# ML estimates (not calculations)

- (010)-oriented Mg2HfIn3 surface (No. 65): ML-r²SCAN+rVV10 γ_surf 0.97 J m⁻²
- monolayer WSe2 on VN(100): ML-r²SCAN+rVV10 unrelaxed work of adhesion 0.53 J m⁻²
- Co3Ag on top of a-ZrO2, interfacial oxygen 4.5 nm⁻²: ML-r2SCAN (remark: a learned potential made the glass; this method failed a lab check) gate electrode EWF 4.84 eV
- La13HfGa2Ge5 (No. 6), neutral hafnium monovacancy (V_{Hf}), Hf-rich chemical potentials: ML-r2SCAN E_form 0.95 eV
- a-Nb0.6Ge0.4Te1.67N0.42/GaN: ML-r²SCAN with hybrid band edges (remark: a learned potential made the glass; this method failed a lab check) conduction band offset ΔE_c (positive if lower in GaN) 0.72 eV
- AgAl3As2S2 (P-4m2), Ag migration by the interstitial mechanism, charge: 1, path: the easiest: ML-r²SCAN+rVV10 on a learned potential's paths migration energy 0.12 eV
- sulfur in platinum at 600 K: ML-r2SCAN free energy of grain boundary segregation -1.21 eV
- Co4OF6 (P42/nmc): ML-HSE06 electronic part of the relative permittivity (ε_el) 2.71
- α-CaF2(111)/cubic GeTe(110) junction: ML-r²SCAN+rVV10 with HSE06 band edges valence band offset ΔE_v (positive if lower in GeTe) -5.42 eV
- SiO2(101) (α-cristobalite type) with an Os(0001) overlayer: ML-r²SCAN+rVV10 (remark: this method failed a lab check) interfacial cleavage energy 0.41 J m⁻²
- LiCaP3O9 (No. 188), lithium interstitial migration, ion charge: 1, path: the easiest: ML-r²SCAN on a learned potential's paths migration energy 0.77 eV
- non-crystalline germanium-silicon-arsenic-tellurium-selenium (14 at.% Ge, 3 at.% Si, 27 at.% As, 16 at.% Te and 40 at.% Se): ML-r²SCAN+D3 (remark: a learned potential made the glass) formation energy -0.05 eV per atom
- CaSnSb2S6 (No. 15): ML-HSEsol electronic part of the relative permittivity (ε_el) 7.45
- non-crystalline silver-zinc-selenium (32 at.% Ag, 22 at.% Zn and 46 at.% Se): ML-r²SCAN+rVV10 (remark: a learned potential made the glass) Young's modulus E 38.9 GPa
- Ca7ThPd2O12 (No. 5): ML-PBE0 formation energy -2.57 eV per atom
- Eu6IO12 (No. 148): ML-r2SCAN bulk elastic modulus 129 GPa